A fitted model's guesses (not simulated directly)

| formula | space group | theory | estimated dE_g^dir/d ln V [eV] |
|---|---|---|---|
| TlScTe4 | P4/nbm, #125 | ML-r2SCAN+rVV10 | 1.53 |
| SrAg(TeO4)2 | P-1, #2 | ML-r2SCAN | -0.05 |